{"formula": "ScZn", "sg": "Pm-3m", "case": "(111) facet", "xc": "ML-r2SCAN meta-GGA", "work function Φ [eV]": 3.40}
{"formula": "glassy Ca27.3B18.2O54.5", "xc": "ML-r²SCAN+rVV10", "remark": "a learned potential made the glass", "Young modulus [GPa]": 67}
{"formula": "BaGeTeO6", "sg": "P312", "case": "C_O", "xc": "ML-DD-RSH-CAM", "remark": "further charges may be stable", "(0/-) charge transition level above the VBM [eV]": 5.51}
{"formula": "Y3TlSe4O4", "sg": "Cmmm", "xc": "ML-r2SCAN meta-GGA", "predicted bandgap [eV]": 0.59}
{"formula": "glassy B26.3Ga8.9Ta3.5O61.4", "xc": "ML-r2SCAN meta-GGA", "remark": "a learned potential made the glass", "static relative permittivity": 5.76}
{"formula": "Zn5Co2O8", "sg": "Cm", "xc": "ML-r²SCAN+U and HSE06", "high-frequency dielectric constant ε_∞": 4.49}
{"formula": "ZnMnAl4Se8", "sg": "C2", "xc": "ML-r2SCAN meta-GGA", "predicted bandgap [eV]": 2.61}
{"formula": "Ba4InGe3", "sg": "Pmm2", "case": "(010) surface", "xc": "ML-r2SCAN meta-GGA", "surface energy [J m⁻²]": 0.41}
{"formula": "Be(0001)/Bi2O3(010) stack", "xc": "ML-r²SCAN+rVV10", "remark": "this method failed a lab check", "work of separation [J m⁻²]": 0.99}
{"formula": "amorphous SiO2/HfO2 with an oxide layer of 50% Ba and 50% Bi", "xc": "ML-r2SCAN meta-GGA", "remark": "a learned potential made the glass; this method failed a lab check; the HfO2 is largely crystalline", "threshold voltage shift ΔV_th [V]": -1.160}
{"formula": "ZnGa2SnP4", "sg": "Pmn21", "xc": "ML-r2SCAN meta-GGA", "electronic contribution to the dielectric constant from r2SCAN": 9.8}
{"formula": "film of orthorhombic Cs2S3(010) on Ruddlesden-Popper Ca3Ti2O7(100)", "xc": "ML-r²SCAN+rVV10", "remark": "this method failed a lab check", "work of separation [J m⁻²]": 0.46}
{"formula": "VNi2Ga on AlSb(001)", "xc": "ML-r2SCAN meta-GGA", "interfacial energy per unit area (γ_int) [J m⁻²]": 0.62}
{"formula": "Na2TaPN4", "sg": "I-4", "case": "(211) facet", "xc": "ML-r2SCAN meta-GGA", "ionization potential (IP) [eV]": 3.73}
{"formula": "K(110)/CaF2(111) stack", "xc": "ML-r²SCAN+rVV10 with HSE06 band edges", "Φ_Bn [eV]": 1.55}
{"formula": "Hf3Ge2OsPt6C12", "sg": "P1", "xc": "ML-r²SCAN+rVV10, from the Fermi surface", "directionally averaged Drude plasma energy [eV]": 2.28}
{"formula": "ZrNi2Si2 on Ge(110)", "xc": "ML-r²SCAN with HSE06 band edges", "remark": "this method failed a lab check", "Φ_Bn [eV]": 0.54}
{"formula": "Mn", "sg": "I-43m", "case": "silicon dissolved at low concentration", "xc": "ML-r2SCAN meta-GGA", "solution energy referenced to the solute's elemental chemical potential [eV]": -0.95}
{"formula": "film of cubic GaAs(111)B on cubic BaSnO3(100), lattice match 2", "xc": "ML-r²SCAN+rVV10", "remark": "this method failed a lab check", "work of separation [J m⁻²]": 1.52}
{"formula": "ZnGa3ON3", "sg": "P1", "case": "Mg_Ga", "xc": "an ML model of the study of a defect (r²SCAN, against HSE06's band edges)", "remark": "further charges may be stable", "E_f(defect) at E_F = (E_V + E_C)/2 for the most favorable chemical potentials [eV]": 1.51}
{"formula": "Pt33Te31", "sg": "R3m", "xc": "ML-r²SCAN+rVV10", "bulk modulus K [GPa]": 68}
{"formula": "Tl(0001) on ZnGa2O4(001) (spinel structure)", "xc": "ML-r²SCAN+rVV10 with HSE06 band edges", "Φ_Bn [eV]": 0.70}
{"formula": "Nd4Gd5V5B6O30", "sg": "P21/m", "xc": "ML-HSE06 hybrid DFT", "remark": "4f levels left out", "predicted bandgap [eV]": 2.67}
{"formula": "Sc5NiSb3", "sg": "P63/mcm", "xc": "ML-r2SCAN meta-GGA", "G-modulus [GPa]": 46.0}